## a-Zr₀.₈₁Si₀.₀₉B₀.₁
ML-DFT (r2SCAN) results
remark: a learned potential made the glass; the modulus is about 15% above a fully relaxed glass's
Young's modulus: 86 GPa

## melt-quenched amorphous Zr₀.₅Ta₀.₄Hf₀.₁O₂.₂
ML-r2SCAN+rVV10 results
remark: a learned potential made the glass
Young's modulus: 120 GPa

## melt-quenched amorphous Ti₀.₃₈Si₀.₃₇Y₀.₂₅O₁.₈₇₅
ML-r2SCAN+rVV10 results
remark: a learned potential made the glass
Young's modulus: 96 GPa

## melt-quenched amorphous Si₀.₃₉P₀.₃₃B₀.₂₈O₂.₀₂₅
ML-r2SCAN+rVV10 results
remark: a learned potential made the glass
Young's modulus: 50.8 GPa

## melt-quenched amorphous As₀.₁₉Te₀.₁₈Se₀.₅₇S₀.₀₆
ML-r2SCAN+rVV10 results
remark: a learned potential made the glass
Young's modulus: 14.9 GPa

## melt-quenched amorphous AlYCaOxNy (Al:Y:Ca = 64:24:12, O:N = 54:46)
ML-r2SCAN+rVV10 results
remark: a learned potential made the glass
Young's modulus: 140 GPa

## melt-quenched amorphous Ti₀.₆₆La₀.₂₅Nb₀.₀₉O₁.₉₂
ML-r2SCAN+rVV10 results
remark: a learned potential made the glass
Young's modulus: 105 GPa

## melt-quenched amorphous Al₀.₅₅Si₀.₃₇B₀.₀₈O₁.₆₈₅
ML-r2SCAN+rVV10 results
remark: a learned potential made the glass
Young's modulus: 96 GPa